Values estimated by a neural network for materials that may not exist (not first-principles results)

Task: estimate the ML-r2SCAN result for tetragonal Sr₃Zr₈ScAs₈Os₂₀ in P4/mbm.
Answer: highest plasma frequency ωp in any direction 3.79 eV

Q: What does ML-r2SCAN give for tetragonal TaPt₃Ga₂ in P4/mmm?
A: The highest plasma frequency ωp in any direction is 6.00 eV.

Task: estimate the ML-r2SCAN result for tetragonal Au₃Zn₂Ga₉ in P4/n.
Answer: highest plasma frequency ωp in any direction 6.22 eV

Task: estimate the ML-r2SCAN result for Cr4AlSn6 in Cmmm.
Answer: highest plasma frequency ωp in any direction 2.87 eV

Q: What does ML-r2SCAN give for monoclinic Al₅ZnGa₄ in C2/m?
A: The highest plasma frequency ωp in any direction is 9.55 eV.

Task: estimate the ML-r2SCAN result for NiPdSb2 in P-3m1.
Answer: highest plasma frequency ωp in any direction 6.74 eV

Task: estimate the ML-r2SCAN result for monoclinic Ba₃Ag₄Si₂ in C2/m.
Answer: highest plasma frequency ωp in any direction 3.23 eV

Q: What does ML-r2SCAN give for trigonal Cd₄O in P-31m?
A: The highest plasma frequency ωp in any direction is 5.53 eV.

Task: estimate the ML-r2SCAN result for orthorhombic Ca₃Ru₂Ge₃ in Cmcm.
Answer: highest plasma frequency ωp in any direction 3.57 eV

Q: What does ML-r2SCAN+U give for tetragonal Sr₂NiBiO₆ in I4/m?
A: The highest plasma frequency ωp in any direction is 1.05 eV.

Task: estimate the ML-r2SCAN result for La8Cu2Sn in C2/m.
Answer: highest plasma frequency ωp in any direction 2.52 eV

Q: What does ML-r2SCAN give for Ti8NSe4As3 in R-3m?
A: The highest plasma frequency ωp in any direction is 2.33 eV.